Surrogate-model predictions

tetragonal Nb<sub>4</sub>N<sub>5</sub>(100)/monoclinic MgV<sub>2</sub>O<sub>6</sub>(10-1) junction by estimated r2SCAN+rVV10 (remark: this method failed a lab check: work of separation) -> W<sub>sep</sub> 1.65 J/m2
orthorhombic AuSn<sub>4</sub>(010)/cubic AuZn(100) junction by estimated r2SCAN+rVV10 -> W<sub>sep</sub> 1.74 J/m2
L12 ThRh<sub>3</sub>(110)/perovskite LaLuO<sub>3</sub>(100) junction by estimated r2SCAN+rVV10 (remark: this method failed a lab check: work of separation) -> W<sub>sep</sub> 2.32 J/m2
hexagonal PdTe(10-10)/pyrite-type CuS<sub>2</sub>(110) junction by estimated r2SCAN+rVV10 -> W<sub>sep</sub> 0.7 J/m2
cubic GaAs(111)B/hexagonal ZnS(0001)B junction by estimated r2SCAN+rVV10 -> W<sub>sep</sub> 0.49 J/m2
tetragonal NbPd<sub>3</sub>(001)/cubic TiC(100) junction by estimated r2SCAN+rVV10 -> W<sub>sep</sub> 3.3 J/m2
cubic KZnF<sub>3</sub>(110)/rhombohedral CdCN<sub>2</sub>(11-20) junction by estimated r2SCAN+rVV10 -> W<sub>sep</sub> 0.8 J/m2
hexagonal MnSb(10-10)/orthorhombic AgCuS(010) junction by estimated r2SCAN+rVV10 (remark: this method failed a lab check: work of separation) -> W<sub>sep</sub> 1.01 J/m2
R-3m PtCoO2(01-12) on R-3c NaNO3(0001) by estimated r2SCAN+rVV10 (remark: this method failed a lab check: work of separation) -> W<sub>sep</sub> 0.58 J/m2
trigonal Sc<sub>2</sub>C(0001)/antiperovskite Ti<sub>3</sub>AlN(100) junction by estimated r2SCAN+rVV10 -> W<sub>sep</sub> 2.51 J/m2
cubic TbHg(111)/tetragonal W<sub>2</sub>B(101) junction by estimated r2SCAN+rVV10 -> W<sub>sep</sub> 3.52 J/m2
cubic MgAu(100)/orthorhombic Rb<sub>2</sub>S<sub>5</sub>(001) junction by estimated r2SCAN+rVV10 (remark: this method failed a lab check: work of separation) -> W<sub>sep</sub> 1.87 J/m2
tetragonal TiAl<sub>3</sub>(001)/CdSb-type ZnAs(010) junction by estimated r2SCAN+rVV10 (remark: this method failed a lab check: work of separation) -> W<sub>sep</sub> 2.04 J/m2
Im-3m Mo(110) on Fd-3m Si(100) by estimated r2SCAN+rVV10 (remark: this method failed a lab check: work of separation) -> W<sub>sep</sub> 3.56 J/m2
fcc Ni(111)/tetragonal CoGa<sub>3</sub>(111) junction by estimated r2SCAN+rVV10 -> W<sub>sep</sub> 3.31 J/m2
Ag(001) on an Al<sub>2</sub>SiO<sub>5</sub>(001) substrate by estimated r2SCAN+rVV10 (remark: this method failed a lab check: a work of adhesion's change between two substrates) -> W<sub>sep</sub> 0.68 J/m2